Values estimated by a neural network for materials that may not exist

At the ML-r²SCAN+rVV10 level, LaYO3(100) deposited on ErAs(100) (remark: this method failed a lab check) shows a work of separation of 1.25 J/m².
According to ML-r²SCAN+rVV10, body-centered cubic W(100) deposited on MoO3(100) (remark: this method failed a lab check) has a work of separation of 3.26 J/m².
According to ML-r²SCAN+rVV10, W5Si3(100) deposited on Al5C3N(0001) (remark: this method failed a lab check) has a work of separation of 1.53 J/m².
At the ML-r²SCAN+rVV10 level, hexagonal ZnS(10-10) [4H polytype] deposited on GeSb2Te4(0001) (remark: this method failed a lab check) shows a work of separation of 0.32 J/m².